Surrogate-model predictions

Within estimated r²SCAN+rVV10, Fm-3m SrTe(100) covered by Fm-3m HfC(100) (remark: this method failed a lab check: work of separation) is found to have a work of separation (WoS) of 0.6 J m-2.

P4/nmm LaCuOSe(101) covered by Pm-3m LuPd(111) was studied in estimated r²SCAN+rVV10 (remark: this method failed a lab check: work of separation), where its work of separation (WoS) equals 1.8 J m-2.

Within estimated r²SCAN+rVV10, Cmcm La3TaO7(100) covered by Pm-3m TbMg(100) (remark: this method failed a lab check: work of separation) is found to have a work of separation (WoS) of 1.6 J m-2.

Within estimated r²SCAN+rVV10, Pm-3m Pd3Sn(111) on P63/mmc BaNiO3(10-10) (remark: this method failed a lab check: work of separation) is found to have a work of separation (WoS) of 0.8 J m-2.

I4/mcm Zr2Si(101) covered by I4/mcm Ni2B(110) was studied in estimated r²SCAN+rVV10, where its work of separation (WoS) equals 4.5 J m-2.

P4/mmm K2PdCl4(111) covered by Pmmn TaNi3(001) was studied in estimated r²SCAN+rVV10 (remark: this method failed a lab check: work of separation), where its work of separation (WoS) equals 1.5 J m-2.

Within estimated r²SCAN+rVV10, the Li2O(110)–AgMg(110) interface (remark: this method failed a lab check: a work of adhesion's change between two substrates) is found to have an interfacial cleavage energy of 1.2 J m-2.

P63/mcm Ti5Si3(10-10) on P-43m Cu3TaS4(100) was studied in estimated r²SCAN+rVV10 (remark: this method failed a lab check: work of separation), where its work of separation (WoS) equals 2.4 J m-2.